Approximate values from a learned model for real and hypothetical materials

LaAsO4 (#141); ML-r2SCAN; hole polaron binding: 323 meV
bismuth gallium sulfide BiGa2S4 (#126); ML-r2SCAN; hole polaron binding: 69 meV
barium magnesium phosphide BaMg2P2 (#164); ML-r2SCAN; hole polaron binding: 39 meV
ordered Mg0.75Hg0.25S (#215); ML-r2SCAN; hole polaron binding: 92 meV
aluminum sulfide AlS (#44); ML-r2SCAN; hole polaron binding: 55 meV
Li6UN4 (P42/nmc); ML-r2SCAN; hole polaron binding: 138 meV
Tl2Ge2Te3 (#15); ML-r²SCAN+rVV10 and r²SCAN; hole polaron binding: 8.0 meV
Rb2Sn3Cu2As2S10 (C2/m); ML-r²SCAN+rVV10 and r²SCAN; hole polaron binding: 58 meV
SrAgPO4 (#63); ML-r2SCAN; hole polaron binding: 261 meV
mercury silver oxide Hg6Ag2O7 (#12); ML-r2SCAN; hole polaron binding: 66 meV
calcium gallium rhodium oxide Ca3GaRhO6 (#1); ML-r2SCAN; hole polaron binding: 263 meV
Hf2(PtN2)N2 (P-3m1); ML-r2SCAN; hole polaron binding: 54 meV
Lu2Pt2Se2O11 (Fd-3m); ML-r2SCAN; hole polaron binding: 182 meV
strontium scandium titanium oxide SrSc2TiO6 (#146); ML-r2SCAN; hole polaron binding: 356 meV
Na2In2Sn9P6O28 (Fd-3m); ML-r2SCAN; hole polaron binding: 225 meV
BaCaSi2Pb2O10 (#11); ML-r2SCAN; hole polaron binding: 297 meV
Sr2ScSbO6 (#225); ML-r2SCAN; hole polaron binding: 288 meV
zinc platinum oxide ZnPtO3 (#148); ML-r2SCAN; hole polaron binding: 96 meV
Ba3BCNBr2 (#62); ML-r2SCAN; hole polaron binding: 160 meV
magnesium indium tantalum oxide Mg4InTaO8 (#2); ML-r2SCAN; hole polaron binding: 392 meV
La2HfN2Te2 (#173); ML-r2SCAN; hole polaron binding: 42 meV
Zn4TeSe2S (#121); ML-r²SCAN+rVV10 and r²SCAN; hole polaron binding: 23.2 meV
Si2Sn4As6O21 (#65); ML-r2SCAN; hole polaron binding: 284 meV
barium calcium manganese selenide BaCaMnSe3 (#63); ML-r²SCAN+rVV10 and r²SCAN; hole polaron binding: 67 meV